Surrogate-model predictions

crystal, functional, remark, interfacial work of separation [J/m^2]
Ta2N(11-2-1) [P-31m] grown on WS2(0001) [P63/mmc], ML-predicted r2SCAN+rVV10, this method failed a lab check: work of separation, 1.21
P-43m Cu3TaSe4(100) on I41/a BaWO4(001), ML-predicted r2SCAN+rVV10, -, 0.73
MnAl(001) [P4/mmm] grown on Pt(110) [Fm-3m], ML-predicted r2SCAN+rVV10, -, 5.46
TaP(101) [I41md] grown on TlBr(110) [Pm-3m], ML-predicted r2SCAN+rVV10, this method failed a lab check: work of separation, 0.81
Zn(0001) [P63/mmc] grown on PbCl2(001) [Pnma], ML-predicted r2SCAN+rVV10, this method failed a lab check: work of separation, 0.42
Mo2N(100) [I41/amd] grown on Ba2ZnN2(001) [I4/mmm], ML-predicted r2SCAN+rVV10, this method failed a lab check: work of separation, 1.26
Rb2PtCl6(111) [Fm-3m] grown on LaOF(101) [P4/nmm], ML-predicted r2SCAN+rVV10, -, 0.5
Ca(001) on ZrC(001) (rock salt structure), ML-predicted r2SCAN+rVV10, "this method has passed no lab check, and failed one on pairs that react", 1.5
ZrB2(0001) [P6/mmm] grown on BaSiN2(010) [Cmce], ML-predicted r2SCAN+rVV10, this method failed a lab check: work of separation, 1.03
Pd(111) [Fm-3m] grown on Si(100) [Fd-3m], ML-predicted r2SCAN+rVV10, this method failed a lab check: work of separation, 3.84
Im-3m Fe(100) on P63/mmc Ti(10-10), ML-predicted r2SCAN+rVV10, -, 5.22
AgIn5Se8(001) [P-42m] grown on ScF3(100) [Pm-3m], ML-predicted r2SCAN+rVV10, -, 0.31